Formula & Space group & System & Theory & Remark & Result \\
\hline
amorphous LaN0.52O1.22/gallium nitride insulator-semiconductor interface & - & - & ML-r2SCAN with hybrid band edges & a learned potential made the glass; this method failed a lab check & conduction band offset (CBO, barrier for electrons) 0.81 eV \\
Cu2CdGe3S8 & C2 & - & ML-r2SCAN meta-GGA & - & static dielectric constant 10.4 \\
rhombohedral gallium fluoride (10-14)/trigonal hafnium disulfide (0001) & - & - & ML-r2SCAN+rVV10 with HSE06 band edges & - & valence band step from HfS2 to GaF3 -5.82 eV \\
HfOS (hafnium oxysulfide) & P213 & - & ML-PBE0 & without LO-TO splitting & ω_max(Γ) 607 cm^-1 \\
Ca3LaS4 & Cmmm & - & ML-r2SCAN meta-GGA & - & plasma frequency ωp 3.28 eV \\
B2TeSeS & Cc & - & ML-r2SCAN and r2SCAN+rVV10 & - & static dielectric constant 8.7 \\
Sr3CaNb2O9 & P-3m1 & - & ML-GW (G0W0 from r2SCAN) & - & predicted bandgap energy 4.82 eV \\
HfPt2Sb & P4/mmm & - & ML-r2SCAN meta-GGA & - & plasma frequency ωp 5.18 eV \\
BaMg2Al6S12 & P-6 & - & ML-HSE06 hybrid DFT & - & static dielectric constant 10.7 \\
two-layer CoS slab & - & - & ML-r2SCAN+rVV10 & this method failed a lab check & work of separation W_sep 0.412 J m-2 \\
Sn3GeS8 & R-3m & (0001) surface & ML-r2SCAN meta-GGA & - & surface energy per unit area 0.07 J m-2 \\
KTaS4 & C2/c & - & ML-HSE06 hybrid DFT & - & predicted bandgap energy 1.82 eV \\
amorphous SiO2/HfO2 with a mixed-oxide dipole layer (75% V, 25% Ga) & - & - & ML-r2SCAN meta-GGA & a learned potential made the glass; this method failed a lab check; the HfO2 is largely crystalline & threshold-voltage change (ΔVTH) -0.105 V \\
Al6Zn3NiS14 & P21 & - & ML-r2SCAN+rVV10 & - & E_f -1.02 eV/atom \\
a-GeTeSe (atomic ratio Ge:Te:Se = 16:52:32) & - & - & ML-r2SCAN+rVV10 & a learned potential made the glass & per-atom formation energy 0.00 eV/atom \\
cubic copper(I) iodide (110)/hexagonal boron nitride (0001) interface, fit 2 & - & - & ML-r2SCAN+rVV10 & this method failed a lab check & W_sep 0.21 J m-2 \\